Estimates, from a fitted model

ML-estimated E_g [electron-volts]
CoBr1.21Cl0.79: 3.70
Nd3P5O12: 4.84
Sn0.1Pb0.9O2: 1.68
P21/m K3O8P2Y: 7.70
Ba0.83Ca0.17O3Ti: 3.35
Li0.8Ag0.2Br: 4.57
I41/a B3CsP2S10: 3.46
V0.9Cr0.1S3: 0.98